According to ML-r²SCAN+rVV10, the K₂Ba₃Ti₄O₁₁F₂ (010) surface (Pnma, #62) has a valence band maximum below the vacuum level of 4.05 eV.
At the ML-r²SCAN level, Ca₅Au₃ intermetallic (I4/mcm, #140) shows a Drude plasma frequency of 2.80 eV.
At the ML-r²SCAN+rVV10 with HSE06 band edges level, a V_In center in NaIn₃SiGeSe₈ (P1, #1) (remark: further charges may be stable) shows a (0/−1) acceptor level above the valence band of 0.63 eV.
At the ML-r²SCAN level, the (100) surface of Zr6C3N2 (C2/m) shows a work function of 4.04 eV.
At the ML-r²SCAN level, a neutral Y vacancy in CaY2 (P2/m) (Y-rich) shows an energy of formation of 1.55 eV.
At the ML-r²SCAN with HSE06 band edges level, the interface between Ta₂Co and diamond(001) (remark: this method failed a lab check) shows an E_c − E_F at the interface of 4.08 eV.
At the ML-r²SCAN+rVV10 level, amorphous As30Ga23S47 (remark: a learned potential made the glass) shows a formation energy relative to the pure elements of -0.35 eV atom⁻¹.
At the ML-r²SCAN level, CaAu₂In₅ intermetallic (Immm, #71) shows a Drude plasma frequency of 5.06 eV.
According to ML-r²SCAN, Pt₂VIn intermetallic (P4/mmm, #123) has a modulus of rigidity of 74 GPa.
At the ML-HSE level, N on Se's site in GeAsSe (Pnna) (remark: further charges may be stable) shows a (0/−1) acceptor level above the valence band of 0.78 eV.
At the ML-r²SCAN+rVV10 level, the MoSi₂(110)/monolayer HfSe₂ junction shows an unrelaxed work of adhesion of 0.74 J/m^2.
According to ML-r²SCAN+rVV10, the barium gold iodide Ba₃AuI₅ (Pnma, #62) has a ΔE_f of -1.81 eV atom⁻¹.